Estimated by a model fitted to DFT

ML-estimated HSE06 gives a nearest-neighbor pair of a Cu_i interstitial and a Ti_Hf substitution in monoclinic HfO2 (P21/c) a complex binding energy, Ti_Hf(-2) + Cu_i(-1) → Ti_Hf–Cu_i(-3) of -0.08 eV. surrogate HSE06 predicts that a F_i interstitial beside interstitial chlorine in α-GaN has a binding energy when E_F lies at the valence band's top of 0.53 eV.